A fitted model's guesses for possibly hypothetical materials:

tetragonal LiBe2AlS4 (space group I-4) was studied in ML-HSE06, where its refractive index anisotropy (Δn) equals 0.00.